In place of calculations or measurements, all entries below give a machine-learned model's estimate of what the named method would yield. Some random noise has been added.

Our estimated hybrid DFT (HSE06) estimate of the pairing energy (neutral pair from neutral constituents, positive = bound) for a hydrogen–barium defect pair (HO–BaSn) in rutile tin dioxide is about 2.24 eV.
The short answer is that the estimated DFT (r2SCAN) interfacial segregation energy for the Ni_i defect in the interfacial region of V3Si/Si(110) (remark: an idealized interface) is -2.0 eV.
For a system consisting of the Mo(110)/Mo-terminated Mo2B(001) interface with a sheet density of 6.5e14 N atoms per cm² (remark: this method has passed no lab check, and failed one on pairs that react), the estimated r2SCAN+rVV10 relaxed interfacial work of separation is 4.58 J/m².
The estimated DFT (r2SCAN) number for the segregation energy (dopant energy at the best interface site minus that inside the semiconductor) of Ge substituting for Si at the boundary between Si(111) and a film of TaCr2 (relaxed from COD 1527318) (remark: an idealized interface) is 0.0 eV.
The entry for Ta at an interstitial site attached to the In4V complex in α-Ge (remark: all defects neutral) records the estimated hybrid DFT (HSE06) stepwise interstitial binding energy as 2.03 eV.
System: an interface between Sn0.6Zn0.4O1.6 and Si(001) containing an interstitial Cl atom (remark: an idealized interface; a learned potential made the glass); functional: estimated DFT (r2SCAN); segregation energy (best interface site versus semiconductor bulk, negative values favour pile-up): about -1.8 eV.
Within the estimated r2SCAN+rVV10 approximation, the relaxed separation work (lower of the values for leaving the impurity on the film or on the substrate) for the Zn(0001)/SrMoO4(001) interface after the addition of 11.5 atoms/nm² of C (remark: this method failed a lab check: a work of adhesion's change between two substrates) takes the value 0.4 J/m².
Q: What is the estimated hybrid DFT (HSE06) complex binding energy (neutral pair from neutral constituents, positive = bound) for Ca on Si's site next to interstitial H in zinc-blende SiGe (F-43m, an ordered alloy)? A: 2.2 eV.
What does estimated DFT (r2SCAN) give for the best-site segregation energy (interface minus semiconductor interior) of substitutional Be at the Si(111) face beneath a layer of NbAu2 (remark: an idealized interface)? -2.1 eV.
[estimated DFT (r2SCAN)] The segregation energy (minimum dopant energy over interface sites minus its energy within the semiconductor) for the Zr interstitial sitting between the Ga2O3 film and the Ge(001) surface (remark: an idealized interface; a learned potential made the glass) is about -6.44 eV.
The estimated DFT (r2SCAN) functional places the segregation energy (dopant energy at the best interface site minus that inside the semiconductor) for LaGa2 on Si(110) with Se at a site normally held by Si at the interface (remark: an idealized interface) at -2.44 eV.
The estimated DFT (r2SCAN) interface segregation energy for a single Co interstitial sitting between the Ti5Si3 film and the Ge(001) surface (remark: an idealized interface) is about -3.1 eV.
Turning to Pt(111) on CeO2(111) with 12.3 atoms/nm² of F between them (remark: not checked against measurements), the estimated DFT (r2SCAN) work of separation (relaxed, with the impurity staying on whichever surface gives the lower energy) amounts to about 1.4 J/m².
Q: What is the estimated r2SCAN+rVV10 impurity-modified work of separation for the interface between TiAl(101) and polar orthorhombic hafnia-type HfO2(110) containing Al at 2.7 atoms per nm² (remark: this method failed a lab check: a work of adhesion's change between two substrates)? A: 1.6 J/m².
For the Te-on-Ge substitution at the buried interface of NbGe2-covered Ge(110) (remark: an idealized interface), estimated DFT (r2SCAN) gives the interface segregation energy (referenced to the dopant inside the semiconductor, negative if the best interface site attracts it) as about -2.8 eV.
The value we adopt for the estimated DFT (r2SCAN) relaxed adhesion energy (work per area to split the interface, minimized over which surface keeps the impurity) of Sr(111)/W2B(101) with 2.5 atoms of Al per square nanometre between film and substrate (remark: not checked against measurements) is 1.8 J/m².
Using estimated hybrid DFT (HSE06), we find that the binding energy of the complex (> 0 is attractive) for neutral pair from neutral constituents for the Mn-Ti pair (Mn_N–Ti_N) in sinoite (disilicon dinitride oxide) is 0.3 eV.
Entry for interstitial C next to interstitial Ru in alpha-SnO (P4/nmm): estimated hybrid DFT (HSE06) E_bind for neutral pair from neutral constituents (isolated defects minus complex) = 1.84 eV.
